orthorhombic silver rhodium fluoride Ag2RhF5 (Cmcm) was studied in ML-r2SCAN meta-GGA, where its E(VB) − E(VB−1) equals 0.006 eV. Within ML-r2SCAN+rVV10, Sb(0001) on WB(112) (α-MoB structure) (remark: this method failed a lab check) is found to have a work of adhesion (limited to the metal's work of cohesion) of 0.60 J m⁻². cubic sodium titanium silicide Na12Ti3Si4 (I-43d) was studied in ML-r2SCAN meta-GGA, where its E-modulus equals 34.2 GPa. Within ML-r2SCAN + SOC, monoclinic Sn2P2O6 (Pc) is found to have a r2SCAN band gap with spin-orbit coupling of 3.18 eV. orthorhombic barium iridium boride Ba2Ir5B4 (Fmmm) was studied in ML-r2SCAN meta-GGA, where its real part ε_1 of the complex permittivity for 633 nm light equals 5.6. Within ML-r2SCAN shifted to the HSE06 gap, PbSn2O5 (Pbam) is found to have a refractive index n (λ = 589 nm) of 2.20. La(SH)2Br (P21/m) was studied in ML-r2SCAN meta-GGA, where its cohesive energy equals 3.99 eV per atom. Within ML-r2SCAN meta-GGA, La3Sc9Al8Au4 (R-3m) is found to have a mean imaginary dielectric constant ε₂ due to interband transitions at wavelengths of 800 to 2500 nm of 39.4. orthorhombic niobium rhodium germanide Nb2Rh5Ge (Pbam) was studied in ML-r2SCAN meta-GGA, where its electronic density of states N(E_F) with SO coupling equals 0.73 per eV per atom. rhombohedral RuNb3(AsO4)6 (R3) was studied in ML-r2SCAN shifted to the HSE06 gap, where its refractive index for 589 nm light polarised parallel to the c-axis equals 1.93. Within ML-r2SCAN meta-GGA, trigonal Ba15Te2PdRh8Au4 (P-3m1) is found to have a smallest principal plasma frequency of 1.44 eV. Within ML-r2SCAN meta-GGA, orthorhombic La2Ni4Ge3As (Pmmn) is found to have a mean imaginary dielectric constant ε₂ due to interband transitions at wavelengths of 800 to 2500 nm of 28.5. Within ML-r2SCAN shifted to the HSE06 gap, orthorhombic indium aluminum arsenide In2Al3As5 (Imm2) is found to have an estimated onset energy in excess of the band gap E_g of 0.101 eV. Within ML-r2SCAN+rVV10, P4/mbm KAlF4(001) on Pnma CaSnO3(001), fit 2 is found to have a dipole-induced potential shift at the interface of -1.23 eV. Within ML-r2SCAN+rVV10, the tetragonal pentamolybdenum trisilicide (100)/cubic VIr3 (100) interface is found to have a minimum atom–atom distance between film and substrate of 2.38 Å. the aluminum antimonide/InSb0.125As0.875 heterojunction (substrate: GaSb(110)) was studied in ML-HSE06 + SOC, where its estimated band gap of AlSb equals 1.42 eV.